compound	space group	method	predicted offset of the absorption onset above the band gap [eV]
Fe1 La1 S4	No. 109	ML-r²SCAN+U shifted to the HSE06 gap	0.200
NaBiP2Se6	R-3	ML-r²SCAN shifted to the HSE06 gap + spin-orbit coupling	0.096
Ba3 Mg1 O4	No. 65	ML-r²SCAN shifted to the HSE06 gap	0.543
Ca1 Ga2 S2 Te2	No. 166	ML-r²SCAN+rVV10 shifted to the HSE06 gap	0.414
SrMn2O4	P-1	ML-r²SCAN+U shifted to the HSE06 gap	0.168
Cs2LiMoF6	Fm-3m	ML-r²SCAN+U shifted to the HSE06 gap	1.341
Ba5 Ge1 Sb2	No. 62	ML-r²SCAN+rVV10 shifted to the HSE06 gap	0.091
Cl4 Fe1 Mn1	No. 12	ML-r²SCAN+U+rVV10 shifted to the HSE06 gap	0.595
Ba2 Ce1 O4	No. 55	ML-r²SCAN shifted to the HSE06 gap	0.232
Ca1 I8 Sn3	No. 166	ML-r²SCAN+rVV10 shifted to the HSE06 gap	0.291
FeSc2O4	Fd-3m	ML-r²SCAN+U shifted to the HSE06 gap	0.406
PdH14C10O4	P-1	ML-r²SCAN+rVV10 shifted to the HSE06 gap	0.154
C6H34Sb20N2O2	P-1	ML-r²SCAN+rVV10 shifted to the HSE06 gap	0.197
C₃H₅AgSeAs₂	No. 14	ML-r²SCAN+rVV10 shifted to the HSE06 gap	0.167
Cs2 Ga1 Na1 P2	No. 72	ML-r²SCAN+rVV10 shifted to the HSE06 gap	0.298
Hf2 O12 P2 Se1	No. 9	ML-r²SCAN shifted to the HSE06 gap	0.254